Q: What does ML-r²SCAN give for La3AlPt8 (space group P4/mmm)?
A: The bulk modulus K is 145 GPa.

Task: estimate the ML-r²SCAN with HSE06's shift result for Si0.78Ca0.14Mg0.08O1.17N0.41 glass (remark: a learned potential made the glass; this method failed a lab check).
Answer: predicted optical band gap E_g from the Tauc plot 5.60 eV

Q: What does ML-r²SCAN+rVV10 give for MgIn10Se10S6 (space group Cm)?
A: The direction-averaged coefficient of linear thermal expansion (CLTE) at 300 K is 7.9 10⁻⁶/K.

Q: What does ML-r²SCAN+rVV10 with HSE06 band edges give for monolayer α-In2Se3 (octahedral In down) on Zn(10-10) (remark: this method failed a lab check)?
A: The electron Schottky barrier is -0.49 eV.

Q: What does ML-r²SCAN+rVV10 give for Er5CoSb2 (space group Pnma)?
A: The plasma frequency ω_p is 1.47 eV.

Q: What does ML-r²SCAN+rVV10 with HSE06 band edges give for a monoclinic Ni3Sn4(100)/rhombohedral GeSb2Te4(0001) stack (remark: this method failed a lab check)?
A: The electron Schottky barrier is 0.07 eV.

Task: estimate the ML-r²SCAN result for FeCoRh4Zn2 (space group P4/mmm).
Answer: plasma frequency ω_p 4.92 eV

Q: What does ML-r²SCAN give for TiGa6Co14Rh2 (space group P4/mmm)?
A: The resistivity ρ at 300 K is 25.1 μΩ-cm.

Q: What does ML-r²SCAN give for Ni2Al2O5 (space group Ima2)?
A: The low-frequency dielectric constant is 10.6.

Task: estimate the ML-r²SCAN+rVV10 result for Cs3TaTe4 (space group P4212).
Answer: average electron effective mass 1.24 m_0

Task: estimate the ML-r²SCAN result for LiMg4RhF12 (space group Cmm2) (remark: without LO-TO splitting).
Answer: highest phonon wavenumber at q = 0 (without LO–TO splitting) 613 1/cm

Q: What does ML-r²SCAN give for Cr3Ti on amorphous HfO2 (remark: a learned potential made the glass)?
A: The unrelaxed W_sep is 3.42 J/m^2.